Estimates, from a fitted model

compound | ML-estimated thermal conductivity [W/(m K)]
Pr2GeS5 1.4
Ag3AsSe0.2S3.8 0.32
barium strontium fluoride (Ba0.83Sr0.17F2) 3.1
Pr4INO8 1.2
lanthanum dysprosium sulfide (LaDyS3) 1.5
ScSr4B3O10 1.8
sodium samarium antimonide (Na3SmSb2) 1.5
As4Si3O12 3.6
SbH3CCsAgF9 0.47
S2Ge0.11Si0.89 3.8
FeTe3Sb 1.3
strontium erbium europium sulfide (Sr4ErEu3S10) 1.4
Ru0.3Sc0.7C0.95 12
Ca3Zn3Sb4 1.9
K-Al-Ni compound KAl9Ni2 58
Pr0.98Sb0.729Te1.21As0.081 6.7
Pr5Ge2W2 1.3
Ge0.03Si0.97P2 (Pa-3) 17
Tb2Sc3B5 25
Sr3In5SbAs6 1.8
manganese antimonide (Mn3Sb7) 5.1
aluminum rhodium oxide (Al5Rh3O12) 10
vanadium chromium silver oxide (V2CrAgO7) 1.9
Tl-Pd compound TlPd 42